Estimates for ideal, clean interfaces

{"formula": "Al(111)/Ni2Si(101) junction", "xc": "ML-r²SCAN+rVV10", "work of separation per unit area [J/m²]": 3.2}